A fitted model's guesses for materials that may not exist.

Calculations on amorphous Na43Ti25Hf24Zr8 oxide with ML-r²SCAN+rVV10 (remark: a learned potential made the glass) yield a mass density (ρ) of 5.06 g cm⁻³.

With ML-r²SCAN+rVV10, we obtain for amorphous B0.46Si0.28Y0.26O1.64 (remark: a learned potential made the glass) a mass density (ρ) of 3.13 g cm⁻³.

With ML-r²SCAN+rVV10, we obtain for amorphous Si0.69Ge0.22Zr0.09O2 (remark: a learned potential made the glass) a mass density (ρ) of 2.74 g cm⁻³.

Calculations on amorphous As0.18Sb0.25Te0.57 with ML-r²SCAN+rVV10 (remark: a learned potential made the glass) yield a mass density (ρ) of 5.71 g cm⁻³.